Rough figures, taken from calculations and perturbed at random.

If you need the electron barrier from the lower sheet into the upper for ZrS3/GeI2 bilayer, approximate r2SCAN+rVV10 with HSE06 band edges gives -1.72 eV.
The approximate r2SCAN+rVV10 with HSE06 band edges electron barrier from the lower sheet into the upper for GaSe/Mo0.25W0.75Se2 bilayer is about 0.2 eV.
Modelling MoSi2N4/HfNI bilayer with approximate r2SCAN+rVV10 with HSE06 band edges, one finds that the electron barrier from the lower sheet into the upper is 0.3 eV.
The table lists the approximate r2SCAN+rVV10 with HSE06 band edges electron barrier from the lower sheet into the upper for Mg(OH)2/CdBr2 bilayer as about 2.60 eV.
Modelling Mo0.5W0.5Te2 on WSTe with approximate r2SCAN+rVV10 with HSE06 band edges, one finds that the electron barrier from the lower sheet into the upper is about -0.89 eV.
What does approximate r2SCAN+rVV10 with HSE06 band edges give for the electron barrier from the lower sheet into the upper of WSeS on SbI3? about 0.05 eV.
Q: What is the approximate r2SCAN+rVV10 with HSE06 band edges electron barrier from the lower sheet into the upper for TeO2/BiITe bilayer? A: about 2.10 eV.
For PtSTe/HfS2 bilayer (remark: unreliable, as it has next to no gap), the electron barrier from the lower sheet into the upper at the approximate r2SCAN+rVV10 with HSE06 band edges level of theory is about 0.89 eV.
Approximate r2SCAN+rVV10 with HSE06 band edges | BiOCl/MoSeTe bilayer | electron barrier from the lower sheet into the upper | -0.8 eV
The table lists the approximate r2SCAN+rVV10 with HSE06 band edges electron barrier from the lower sheet into the upper for WSe2/GeH bilayer as about -0.56 eV.
The electron barrier from the lower sheet into the upper obtained with approximate r2SCAN+rVV10 with HSE06 band edges for WSSe on MoO3 (remark: unreliable, as it has next to no gap) is about 1.77 eV.
Approximate r2SCAN+rVV10 with HSE06 band edges puts the electron barrier from the lower sheet into the upper for WSe2 on MoSe2 at about 0.0 eV.
The electron barrier from the lower sheet into the upper that approximate r2SCAN+rVV10 with HSE06 band edges assigns to PtSe2 on Sb2Te3 is 0.36 eV.
Approximate r2SCAN+rVV10 with HSE06 band edges predicts the electron barrier from the lower sheet into the upper for GeH/PtTeSe bilayer to be about 0.9 eV.
Entry for BiOBr/Bi2Te3 bilayer: approximate r2SCAN+rVV10 with HSE06 band edges electron barrier from the lower sheet into the upper = 0.1 eV.
For the electron barrier from the lower sheet into the upper of HfS3 on GeH (remark: unreliable, as it has next to no gap), approximate r2SCAN+rVV10 with HSE06 band edges yields about -1.58 eV.
For BiClTe on GaS, the approximate r2SCAN+rVV10 with HSE06 band edges electron barrier from the lower sheet into the upper is about -0.5 eV.
As for Mo0.5W0.5S2/WTeS bilayer, the electron barrier from the lower sheet into the upper with approximate r2SCAN+rVV10 with HSE06 band edges comes out at 0.0 eV.
